A fitted model's guesses for materials that may not exist (not simulated directly):

[ML-r2SCAN+rVV10] MnTe₆Ti₂ (No. 53), (111) slab: work function = 5.04 eV
[ML-r2SCAN] Ag₃SrTe₃ (No. 59), (121) slab: work function = 4.96 eV
[ML-r2SCAN] HfInPt₂ (No. 194), (101̄0) slab: work function = 4.25 eV
[ML-r2SCAN] Nb₅RuSe₈ (No. 6), (001) slab: work function = 4.86 eV
[ML-r2SCAN] Mo₆N₁₈Re₃W₅ (No. 164), (0001) slab: work function = 6.96 eV
[ML-r2SCAN] O₂₀Ru₄SbSr₃Tl₄ (No. 148), (101̄1) slab: work function = 5.16 eV
[ML-r2SCAN+rVV10] IrSbTe₄ (No. 11), (001) slab: work function = 4.81 eV
[ML-r2SCAN] MnPd₆Zr (No. 225), (331) slab: work function = 4.39 eV